Compound	Symmetry	Method	Result
PH16C11SO5	Pna2_1	ML-r²SCAN and r²SCAN+rVV10	electronic part of the relative permittivity (ε_el) 2.70
barium metatantalate	P-31m	ML-r2SCAN	r2SCAN high-frequency relative permittivity 3.66
AlBiS3	R3m	ML-r²SCAN and r²SCAN+rVV10	electronic part of the relative permittivity (ε_el) 8.3
Li3Ra2TeAsSe9	I4_1/amd	ML-r²SCAN and r²SCAN+rVV10	electronic part of the relative permittivity (ε_el) 6.61
Na8Br7F	F-43m	ML-r2SCAN	r2SCAN high-frequency relative permittivity 2.35
Ga4Ge2TeSe	I-42d	ML-r2SCAN	r2SCAN high-frequency relative permittivity 13.0
VF5	Pnma	ML-HSE06	electronic part of the relative permittivity (ε_el) 2.42
ZnN2	C2/c	ML-r2SCAN	electronic part of the relative permittivity (ε_el) 5.17
TaScSe2S2	P-1	ML-HSE06	electronic part of the relative permittivity (ε_el) 9.4
Ga6Sc2SrAs2O16	P-1	ML-r2SCAN	electronic part of the relative permittivity (ε_el) 3.61
CsAlAs2S5	P1	ML-r²SCAN and r²SCAN+rVV10	electronic part of the relative permittivity (ε_el) 4.89
Cs2As3	Fmmm	ML-r2SCAN	electronic part of the relative permittivity (ε_el) 5.19
Be15ZnO16	F222	ML-r2SCAN	r2SCAN high-frequency relative permittivity 2.98
Al7Te10	R32	ML-r²SCAN and r²SCAN+rVV10	electronic part of the relative permittivity (ε_el) 6.94
Cu3Mn2TaO6	C2/m	ML-HSE06	electronic part of the relative permittivity (ε_el) 4.93
Ti2AcNaO6	Imm2	ML-r2SCAN	electronic part of the relative permittivity (ε_el) 5.34
Al4B6O15	Pmna	ML-r2SCAN	electronic part of the relative permittivity (ε_el) 2.66
BaKBr3	C2	ML-r2SCAN	r2SCAN high-frequency relative permittivity 2.69
FeNa2Se2	R3m	ML-HSE06	electronic part of the relative permittivity (ε_el) 5.00
NaRbCs2H4S4	Pnma	ML-r2SCAN	r2SCAN high-frequency relative permittivity 2.91
Fe14Ca12O33	I-4	ML-r2SCAN	electronic part of the relative permittivity (ε_el) 4.45
Mg4Sr2Sb2Te3P16	P6_3mc	ML-r2SCAN	r2SCAN high-frequency relative permittivity 9.4
AlLa3O6	R-3	ML-r2SCAN	r2SCAN high-frequency relative permittivity 4.07
FeGd3S4O2	P-1	ML-HSE06, on the structure from r²SCAN+rVV10	electronic part of the relative permittivity (ε_el) 6.41